## hexagonal CoSn(10-10)/tetragonal PrOCl(001) interface
ML-r²SCAN+rVV10 results
remark: this method failed a lab check
work of separation per unit area: 0.47 J/m2

## cubic LaPd<sub>3</sub>(110)/cubic TiCoSb(100) interface
ML-r²SCAN+rVV10 results
remark: this method failed a lab check
work of separation per unit area: 2.99 J/m2

## Fm-3m Na2O(111) on Pnma LaBO3(011)
ML-r²SCAN+rVV10 results
remark: this method failed a lab check
work of separation per unit area: 1.13 J/m2

## tetragonal Rb<sub>2</sub>HgO<sub>2</sub>(001)/trigonal SrMg<sub>2</sub>Bi<sub>2</sub>(0001) interface
ML-r²SCAN+rVV10 results
remark: this method failed a lab check
work of separation per unit area: 0.53 J/m2